# Values estimated by a neural network for known or invented materials

| formula | space group | functional | Drude plasma energy ħΩ_p [eV] |
|---|---|---|---|
| Mg2ZrPt3 | P-3m1 | ML-r²SCAN | 5.6 |
| Y8PdCu2 | C2/m | ML-r²SCAN | 1.9 |
| Ti2VRe | Fm-3m | ML-r²SCAN | 4.6 |
| Ca4SrAg2 | P21/m | ML-r²SCAN | 2.8 |
| Sr3TiGa4Hg2 | P-3m1 | ML-r²SCAN | 2.5 |
| Ba2Pt6AlGe | C2/m | ML-r²SCAN | 2.9 |
| LaScCd | P4/nmm | ML-r²SCAN | 2.4 |
| Ti4In5Sb15Pt12 | Cmce | ML-r²SCAN | 2.1 |